The (001) surface of Sm2CuP2O7 in C2/c was studied in ML-r²SCAN, where its occupied surface-state energy referenced to the valence band top equals 0.21 eV.